Estimates from a network trained on simulations for possibly hypothetical materials (not calculations).

When SmFeCo4Ge4 in P1 is calculated with ML-DFT-r2SCAN, the D_calc is 8.4 g/cm3.
When V6CrSc in Cmmm is calculated with ML-DFT-r2SCAN, the D_calc is 5.7 g/cm3.